Estimates for ideal, clean interfaces

{"compound": "cubic NiMnSb(111)/trigonal SrSb2O6(11-20) stack", "method": "ML-estimated r²SCAN+rVV10", "remark": "this method failed a lab check: work of separation", "W_sep [J m-2]": 3.14}
{"compound": "Fd-3m MgCu2(100) on Fd-3m YNi2(100)", "method": "ML-estimated r²SCAN+rVV10", "W_sep [J m-2]": 3.65}
{"compound": "tetragonal NbIr(101)/cubic NaH(100) stack", "method": "ML-estimated r²SCAN+rVV10", "remark": "this method failed a lab check: work of separation", "W_sep [J m-2]": 1.14}
{"compound": "P63/mmc BaNiO3(11-20) on Fm-3m RbCl(100)", "method": "ML-estimated r²SCAN+rVV10", "W_sep [J m-2]": 0.65}
{"compound": "W(110) [Pm-3n]/tetragonal CuInSe2(110) stack", "method": "ML-estimated r²SCAN+rVV10", "remark": "this method failed a lab check: work of separation", "W_sep [J m-2]": 2.74}
{"compound": "cubic MgAu(111)/cubic NbIr3(100) stack", "method": "ML-estimated r²SCAN+rVV10", "W_sep [J m-2]": 3.45}
{"compound": "hexagonal Ti(0001)/cubic Fe(100) stack", "method": "ML-estimated r²SCAN+rVV10", "W_sep [J m-2]": 5.13}
{"compound": "orthorhombic RuB2(110)/orthorhombic Sr2Ta2O7(010) stack", "method": "ML-estimated r²SCAN+rVV10", "remark": "this method failed a lab check: work of separation", "W_sep [J m-2]": 1.19}
{"compound": "orthorhombic YScO3(100)/tetragonal CoF2(100) stack", "method": "ML-estimated r²SCAN+rVV10", "W_sep [J m-2]": 1.74}
{"compound": "rhombohedral CdCl2(0001)/cubic CaO(100) stack", "method": "ML-estimated r²SCAN+rVV10", "W_sep [J m-2]": 0.33}
{"compound": "La(001) deposited on Ru-terminated caesium chloride-type RuSi(111)", "method": "ML-estimated r²SCAN+rVV10", "remark": "this method has passed no lab check, and failed one on pairs that react", "W_sep [J m-2]": 3.75}
{"compound": "cubic CrN(100)/orthorhombic SrN6(001) stack", "method": "ML-estimated r²SCAN+rVV10", "W_sep [J m-2]": 0.82}
{"compound": "cubic LaRh2(110)/cubic PrMg(100) stack", "method": "ML-estimated r²SCAN+rVV10", "W_sep [J m-2]": 3.08}
{"compound": "Pb(111) on Nb-ended Nb2AlC(0001) (211 MAX structure)", "method": "ML-estimated r²SCAN+rVV10", "remark": "this method has passed no lab check, and failed one on pairs that react", "W_sep [J m-2]": 2.7}
{"compound": "hexagonal CuS(0001)/tetragonal OsAl2(001) stack", "method": "ML-estimated r²SCAN+rVV10", "remark": "this method failed a lab check: work of separation", "W_sep [J m-2]": 2.53}
{"compound": "cubic SnTe(111)/orthorhombic YCuS2(001) stack", "method": "ML-estimated r²SCAN+rVV10", "W_sep [J m-2]": 0.38}